{"compound": "CaGa2GeN4", "space_group": "P-1", "system": "temperature: 300", "method": "ML-r2SCAN", "mean lattice thermal conductivity with one isotope of each element at 300 K by the Boltzmann equation in r2SCAN [W/(m K)]": 14.0}
{"compound": "Ti4Mn3Sc", "space_group": "Pmmm", "method": "ML-r2SCAN", "plasma frequency [eV]": 3.75}
{"compound": "monolayer SnSe2 on NiAl(110)", "method": "ML-r2SCAN+rVV10 with HSE06 band edges", "remark": "this method failed a lab check", "electron barrier [eV]": 0.36}
{"compound": "Ti2MoSi6", "space_group": "C222", "method": "ML-r2SCAN", "shear modulus [GPa]": 150}